{"formula": "ZnHf₂", "sg": "I4/mmm", "xc": "ML-r2SCAN meta-GGA", "elastic stiffness constant C12 [GPa]": 58}
{"formula": "PtPd₄Sn₅", "sg": "P4/mmm", "xc": "ML-r2SCAN meta-GGA", "elastic stiffness constant C12 [GPa]": 106}
{"formula": "Al₃HfSi", "sg": "Pmmn", "xc": "ML-r2SCAN meta-GGA", "elastic stiffness constant C12 [GPa]": 80}
{"formula": "La4IrZn2Al", "sg": "R-3m", "xc": "ML-r2SCAN meta-GGA", "elastic stiffness constant C12 [GPa]": 46}
{"formula": "Mn4Pd5Pt4", "sg": "I4/m", "xc": "ML-r2SCAN meta-GGA", "elastic stiffness constant C12 [GPa]": 148}
{"formula": "Au₄Pt₂Zn₉Y₇", "sg": "Cmmm", "xc": "ML-r2SCAN meta-GGA", "elastic stiffness constant C12 [GPa]": 73}
{"formula": "Sn₃AlSr₄", "sg": "Pmm2", "xc": "ML-r2SCAN meta-GGA", "elastic stiffness constant C12 [GPa]": 21}
{"formula": "BaSnAs₉Pd₁₆", "sg": "Pmmm", "xc": "ML-r2SCAN+rVV10", "elastic stiffness constant C12 [GPa]": 108}
{"formula": "V₁₀Al₃Ge₂C₅", "sg": "R3m", "xc": "ML-r2SCAN meta-GGA", "elastic stiffness constant C12 [GPa]": 102}
{"formula": "Cu₂Sc₂Ni", "sg": "C2/m", "xc": "ML-r2SCAN meta-GGA", "elastic stiffness constant C12 [GPa]": 87}
{"formula": "Ga₃Rb₄Si₃O₁₂Cl", "sg": "P4̄3n", "xc": "ML-r2SCAN meta-GGA", "elastic stiffness constant C12 [GPa]": 38}
{"formula": "ZnV₂Ac₂S₆O₃", "sg": "C2/m", "xc": "ML-r2SCAN meta-GGA", "elastic stiffness constant C12 [GPa]": 39}
{"formula": "FeAu₂(NH₃)₂(CN)₄", "sg": "C2/m", "xc": "ML-r2SCAN+rVV10", "elastic stiffness constant C12 [GPa]": 17}
{"formula": "Mg2Zn2TeSe3", "sg": "C2", "xc": "ML-r2SCAN+rVV10 and r2SCAN", "elastic stiffness constant C12 [GPa]": 42}
{"formula": "TlNaO₂", "sg": "R3̄m", "xc": "ML-r2SCAN meta-GGA", "elastic stiffness constant C12 [GPa]": 75}
{"formula": "AgC₄N₁₀H₁₀I₂", "sg": "P1̄", "xc": "ML-r2SCAN+rVV10", "elastic stiffness constant C12 [GPa]": 12}
{"formula": "Mo₂NiTl₂Ti₄S₁₂", "sg": "Cmmm", "xc": "ML-r2SCAN meta-GGA", "elastic stiffness constant C12 [GPa]": 19}
{"formula": "potassium bismuth double tungstate", "sg": "P3̄m1", "xc": "ML-r2SCAN meta-GGA", "elastic stiffness constant C12 [GPa]": 39}
{"formula": "PtTeSe4", "sg": "P2/m", "xc": "ML-r2SCAN+rVV10", "elastic stiffness constant C12 [GPa]": 28}
{"formula": "Ag₆Ni₁₁ZnMn₂", "sg": "I4̄2m", "xc": "ML-r2SCAN meta-GGA", "elastic stiffness constant C12 [GPa]": 120}
{"formula": "Sr6ZnGa3", "sg": "Fd-3m", "xc": "ML-r2SCAN meta-GGA", "elastic stiffness constant C12 [GPa]": 15}
{"formula": "YPt4In6", "sg": "Cmmm", "xc": "ML-r2SCAN meta-GGA", "elastic stiffness constant C12 [GPa]": 81}
{"formula": "Cu₃PtSc₄", "sg": "Cmme", "xc": "ML-r2SCAN meta-GGA", "elastic stiffness constant C12 [GPa]": 80}
{"formula": "Au₄Mg₂YSr", "sg": "R3̄m", "xc": "ML-r2SCAN meta-GGA", "elastic stiffness constant C12 [GPa]": 55}
{"formula": "Ca₄ScY₃", "sg": "Cmmm", "xc": "ML-r2SCAN meta-GGA", "elastic stiffness constant C12 [GPa]": 12}
{"formula": "Al₂BaTe₄", "sg": "Imm2", "xc": "ML-r2SCAN+rVV10", "elastic stiffness constant C12 [GPa]": 15}
{"formula": "Tl₅CoSr₈", "sg": "I4̄", "xc": "ML-r2SCAN meta-GGA", "elastic stiffness constant C12 [GPa]": 16}
{"formula": "Rh₂Ta", "sg": "I4/mmm", "xc": "ML-r2SCAN meta-GGA", "elastic stiffness constant C12 [GPa]": 240}
{"formula": "Zr2In2Ir3", "sg": "I4/mmm", "xc": "ML-r2SCAN meta-GGA", "elastic stiffness constant C12 [GPa]": 123}
{"formula": "Ni3Zn(OH)6Cl2", "sg": "R-3m", "xc": "ML-r2SCAN meta-GGA", "elastic stiffness constant C12 [GPa]": 48}
{"formula": "SrMg2Ir4P4", "sg": "I-42m", "xc": "ML-r2SCAN meta-GGA", "elastic stiffness constant C12 [GPa]": 107}
{"formula": "samarium dititanate", "sg": "I4₁/a", "xc": "ML-r2SCAN+U", "elastic stiffness constant C12 [GPa]": 128}